1. CaZrO3 in Pnma, interstitial H: an ML model of the study of a defect (r2SCAN, against HSE06's band edges, with one trapped carrier's self-interaction removed) (remark: further charges may be stable) defect's formation energy in mid-gap, under the growth that favours it 0.7 eV
2. Ba5GeC2N7 in P4/mnc: ML-evGW0 predicted band gap 1.6 eV
3. Pnma Ca2Sn(001) on Fdd2 Sr3P4(110): ML-r2SCAN+rVV10 (remark: this method failed a lab check) work of separation 1.1 J/m²
4. HfTcNiGe in F-43m: ML-HSE06 predicted band gap 0.0 eV